ZnO(000-1) covered by MgPd by ML-r2SCAN with HSE06 band edges (remark: this method failed a lab check) → n-type Schottky barrier height 0.12 eV
Nb4N5 on N-terminated diamond(001) by ML-r2SCAN with HSE06 band edges (remark: this method failed a lab check) → n-type Schottky barrier height 3.34 eV
Si(111) covered by NiAl by ML-r2SCAN with HSE06 band edges (remark: this method failed a lab check) → n-type Schottky barrier height 0.51 eV
LaGa2 on Ge(110) by ML-r2SCAN with HSE06 band edges (remark: this method failed a lab check) → n-type Schottky barrier height 0.51 eV